Estimated by a model fitted to DFT

1. SiC [F-43m], Ta migration by the interstitial mechanism, 3C, charge +2: estimated r2SCAN migration barrier 1.84 eV